* IrSbS (Pbca), Cl on S's site: ML-r2SCAN with HSE06 band edges (remark: further charges may be stable) transition level above valence band (+1/0) 1.7 eV
* Na3Te2I (P6_3/mmc, No. 194), (20-21) surface: ML-r2SCAN+rVV10 surface energy 0.3 J/m²